ML-r2SCAN+rVV10 shifted to the HSE06 gap predicts that calcium lanthanum silver selenide (Ca2LaAgSe4) (space group P2/m) has a predicted onset above band gap of 0.96 eV.